Values estimated by a neural network:

1. Ho2Ge2O7 (Fd-3m): ML-HSE06 hybrid DFT (remark: 4f levels left out) predicted band gap 5.29 eV
2. MgTaO4 (I41/a), (101) surface: ML-r2SCAN meta-GGA surface energy 0.70 J/m2
3. BaxSr1−xTiO3 (x = 0.5)/LaScO3 heterojunction, strained to PbSnO3 (001): an ML model of a dielectric-dependent hybrid + spin-orbit coupling (remark: this method failed a lab check) hole barrier from the first layer into the second 0.45 eV
4. Pt6AuZn5 (Immm), (011) surface: ML-r2SCAN meta-GGA surface energy 1.67 J/m2